# Values estimated by a neural network for materials that may not exist

Within ML-r²SCAN with spin–orbit coupling, triclinic C2H7K2NO13Pa2 in P-1, no. 2 is found to have a r2SCAN band gap with spin-orbit coupling of 3.1 eV.
orthorhombic MgMnFe in Imma, no. 74 was studied in ML-r²SCAN, where its DOS at the Fermi level equals 0.59 per eV per atom.